Machine-learning estimates, not calculations

diamond cubic Si [Fd-3m], Bi on Si's site next to interstitial Cl by ML-estimated HSE06 => Eb (isolated defects minus complex) for neutral pair from neutral constituents 0.58 eV
diamond-cubic germanium, N substitutional paired with C at an interstitial site by ML-predicted HSE06 (remark: shallow levels aren't counted) => (0/+1) thermodynamic transition level above the valence band edge 0.13 eV
rutile titanium dioxide, Cr at an interstitial site paired with Fe at an interstitial site by ML-predicted HSE06 => Eb (isolated defects minus complex) for (Cr_i-Fe_i)[+4] formed from Cr_i[+2] + Fe_i[+2] 0.25 eV
θ-alumina, Al-site Li paired with O-site N by estimated HSE06 => Eb (isolated defects minus complex) for (Li_Al-N_O)[-1] formed from Li_Al[-1] + N_O[0] 1.32 eV
monoclinic hafnium oxide [P21/c], Hf-site Ba paired with N at an interstitial site by surrogate HSE06 => Eb (isolated defects minus complex) for Fermi level at the host's own trapped hole's level 0.54 eV
rock-salt magnesium oxide, Na hopping between interstitial positions, q = +1 by surrogate r2SCAN => migration barrier 1.18 eV
bixbyite In2O3 [Ia-3], Fe on In's site next to S on O's site by ML-HSE06 (remark: shallow levels aren't counted) => (+2/+3) thermodynamic transition level above the valence band edge 1.11 eV
m-zirconia, Zr-site La paired with O-site P by ML-predicted HSE06 => Eb (isolated defects minus complex) for neutral pair from neutral constituents 2.66 eV
wurtzite zinc oxide, Zn-site Sn paired with Zn-site Ti by ML-HSE06 => Eb (isolated defects minus complex) for neutral pair from neutral constituents 0.16 eV
3C-silicon carbide [F-43m], Si-site Al paired with C-site Cl by ML-HSE06 (remark: shallow levels aren't counted) => (+1/+2) thermodynamic transition level above the valence band edge 1.84 eV
zinc-blende ZnSe [F-43m], Zn-site Al paired with Zn-site Hf by estimated HSE06 => Eb (isolated defects minus complex) for (Al_Zn-Hf_Zn)[+2] formed from Al_Zn[+1] + Hf_Zn[+1] -0.26 eV
rutile SnO2 [P42/mnm], Br on O's site next to Sc on Sn's site by surrogate HSE06 (remark: shallow levels aren't counted) => (+1/+2) thermodynamic transition level below the conduction band edge 2.14 eV
zinc-blende gallium arsenide, Sn hopping between interstitial positions, q = +1 by estimated r2SCAN => migration barrier 1.07 eV
wurtzite aluminum nitride, Al-site Fe paired with Al-site Mg by ML-HSE06 (remark: shallow levels aren't counted) => (-1/0) thermodynamic transition level above the valence band edge 1.09 eV
beta-gallium oxide [C2/m], Ga-site P paired with O-site S by ML-estimated HSE06 => Eb (isolated defects minus complex) for (P_Ga-S_O)[0] formed from P_Ga[0] + S_O[0] 0.33 eV
ordered Hf0.5Zr0.5O2 [Pc], Hf antisite on the O site paired with Hf-site Ta, ordered mixed crystal by estimated HSE06 => Eb (isolated defects minus complex) for (Hf_O-Ta_Hf)[+7] formed from Hf_O[+6] + Ta_Hf[+1] -0.32 eV